Approximate values: calculated results with some random noise added.

Next is the Si0.5Ge0.5/Si(111) interface (remark: the alloy is an ordered stand-in), where approximate r2SCAN puts the conduction band offset ΔE_c (positive if lower in Si) at 0.03 eV.
Result for the GaP/Si(001) interface, approximate HSE06 level, conduction band offset ΔE_c (positive if lower in Si): about 0.36 eV.
Checked the approximate r2SCAN conduction band offset ΔE_c (positive if lower in Si) for the interface between Ge and the Si(110) substrate and got 0.08 eV.
Based on approximate r2SCAN, the conduction band offset ΔE_c (positive if lower in GaN) for the AlN/GaN(0001) interface is estimated at 1.6 eV.
Based on approximate HSE06, the conduction band offset ΔE_c (positive if lower in GaN) for the AlN/GaN(0001) interface is estimated at about 1.4 eV.
The approximate HSE06 prediction for the conduction band offset ΔE_c (positive if lower in Ge) of the Si0.5Ge0.5/Ge(001) interface (remark: the alloy is an ordered stand-in) is about -0.32 eV.
Density functional theory with approximate r2SCAN puts the conduction band offset ΔE_c (positive if lower in Ge) for the Si0.5Ge0.5/Ge(001) interface (remark: the alloy is an ordered stand-in) at about -0.11 eV.
According to approximate r2SCAN, the conduction band offset ΔE_c (positive if lower in GaAs) for the Al0.5Ga0.5As/GaAs(001) interface equals 0.29 eV.
The entry for the Si0.5Ge0.5/Si(001) interface (remark: the alloy is an ordered stand-in) records the approximate r2SCAN conduction band offset ΔE_c (positive if lower in Si) as about 0.16 eV.
Note that the approximate r2SCAN conduction band offset ΔE_c (positive if lower in GaAs) for the In0.5Ga0.5P/GaAs(001) interface is 0.13 eV.
